Machine-learning estimates, not calculations

Task: estimate the ML-predicted DFT-HSE06 result for Ni on Hf's site next to a vacancy of O in monoclinic HfO2 (space group P21/c).
Answer: binding energy (positive if they attract) (Ni_Hf(-2) + v_O(+2) → Ni_Hf–v_O(0)) 2.01 eV

Q: What does surrogate DFT-r2SCAN give for P migration by the vacancy mechanism in SiO2 (space group P3221) (α-quartz, on O's site, paired with a vacancy of O, charge +1)?
A: The migration barrier is 3.92 eV.

Q: What does ML-estimated DFT-HSE06 give for vacancy-assisted diffusion of substitutional Se on N sites in aluminium nitride (AlN) (charge state +2)?
A: The migration barrier is 4.86 eV.

Task: estimate the estimated DFT-HSE06 result for Co(i) migration in fluorite-type calcium difluoride (charge state 0).
Answer: migration barrier 0.97 eV

Task: estimate the ML-estimated DFT-HSE06 result for Ti replacing Al neighboring interstitial C in alpha-aluminum(III) oxide.
Answer: binding energy (positive if they attract) (between neutral defects) 1.19 eV

Task: estimate the ML-DFT-HSE06 result for Te replacing C neighboring interstitial vanadium in 4H-carborundum.
Answer: binding energy (positive if they attract) (between neutral defects) 1.04 eV

Q: What does ML-estimated DFT-HSE06 give for Zr on Si's site next to interstitial Be in β-Si3N4 (space group P63/m) (remark: shallow levels aren't counted)?
A: The transition level above valence band (+2/0) is 2.98 eV.

Task: estimate the surrogate DFT-HSE06 result for Ag replacing In neighboring Ti replacing In in CuAu-I ordered InGaAs2 (atomically ordered alloy).
Answer: binding energy (positive if they attract) (Fermi level at mid-gap) 0.48 eV